Values estimated by a neural network (not calculations):

[ML-DFT-r2SCAN] CdZnTe2(001)–TaNi2Ga interface: interface energy E_int = 0.9 J/m²